Estimates for ideal, clean interfaces

cubic Co2MnGa(110) on top of cubic LaPt2(110) by ML-predicted r²SCAN+rVV10 -> work of separation 3.27 J m⁻²